Estimates from a network trained on simulations for real and hypothetical materials (not simulated directly).

Formula, Symmetry, Method, G [GPa]
YPt2B2, I4/mmm, ML-GGA-PBEsol, 75
LaY2Sn3Au6, Pma2, ML-r2SCAN meta-GGA, 28.0